Estimates, from a fitted model

# ML-estimated c-axis lattice constant [Å]; ML-estimated modulus of rigidity [gigapascals]; ML-estimated characteristic Debye temperature [K]; ML-estimated formation enthalpy [eV/atom]; ML-estimated thermal conductivity [W/(m K)]
Ir2FeGa (space group I4/mmm) 5.7 87 284 -0.33 24.4
hexagonal Ca2Zn2AgP3 (space group P6_3/mmc, hexagonal) 15.3 43.6 347 -0.83 2.50
hexagonal ScCo3 (space group P6_3/mmc, hexagonal) 12.4 49.1 358 -0.28 21.6
tetragonal FeCr4SiZn2 (space group I4/mcm, tetragonal) 7.7 77 443 -0.14 4.92
trigonal Li1.9K0.1GeF6 (space group P321, trigonal) 5.9 22.0 379 -3.01 2.80
Lu6Sb2O (space group P-62m) 6.0 41.9 211 -1.28 4.92
tetragonal BaPr2CoO5 (space group I4/mcm, tetragonal) 9.4 58 346 -2.99 1.82
rhombohedral MgMoF6 (space group R-3, rhombohedral) 15.6 25.8 360 -3.11 3.94
Nd3Ga4Br (space group I4/mcm) 9.3 40.3 275 -1.01 9.2
ZnCu1.91Ag0.09SnSe4 (space group I-4) 11.2 24.7 243 -0.49 2.87
hexagonal Hf6Cd2Pt (space group P-62m, hexagonal) 3.56 57 226 -0.39 13.3
tetragonal Sm0.75Y0.25CoSe5 (space group P4/mmm, tetragonal) 8.3 25.6 231 -0.91 1.56
tetragonal TiSi2Pt2 (space group I4/mmm, tetragonal) 9.4 53 272 -0.75 15.0
tetragonal Ca0.99Eu0.01Co1.86As2 (space group I4/mmm, tetragonal) 10.9 45.0 272 -0.63 15.1
GdAl12 (space group I4/mmm) 6.8 44.0 424 -0.18 33.2
rhombohedral K2NaBiF6 (space group R-3m, rhombohedral) 17.2 17.5 272 -2.72 1.01
tetragonal Cr4FeCuO8 (space group I-4m2, tetragonal) 11.9 68 545 -2.07 5.9
tetragonal NdMn1.84Co0.16Si2 (space group I4/mmm, tetragonal) 11.3 72 429 -0.59 7.2
trigonal Ba2CaMnNb2O9 (space group P-3m1, trigonal) 7.5 74 442 -3.10 1.69
hexagonal V1.6Nb0.4SC (space group P6_3/mmc, hexagonal) 12.2 107 563 -0.81 16.0
hexagonal MgGa6Co6 (space group P6/mmm, hexagonal) 6.5 77 427 -0.30 21.9
Zn0.997Fe0.003GeAs2 (space group I-42d) 11.3 40.1 319 -0.21 9.4
rhombohedral CsBrO6 (space group R-3, rhombohedral) 11.0 7.5 174 -0.34 1.17
trigonal Cd(TaO3)2 (space group P-31m, trigonal) 6.7 68 381 -2.73 3.70
hexagonal Tb6MgSi2Se13.58Te0.42 (space group P6_3, hexagonal) 6.3 27.8 235 -1.63 0.72
rhombohedral KGdSe2 (space group R-3m, rhombohedral) 23.4 23.0 226 -1.98 2.33
Ba0.95Sr0.05TiSi3O9 (space group P-6c2) 9.6 59 555 -3.23 2.69
YGaSb (space group P-3m1) 7.8 35.7 255 -0.83 14.8
rhombohedral LaNaO3 (space group R-3, rhombohedral) 15.9 34.4 355 -2.50 1.82
hexagonal V4AlMo0.04C2.65 (space group P6_3/mmc, hexagonal) 22.3 143 762 -0.57 24.2
NiBi2Te4 (space group R-3m) 42.3 19.1 159 -0.20 1.17
TmGe2As2 (space group I4/mmm) 12.4 43.8 280 -0.58 12.6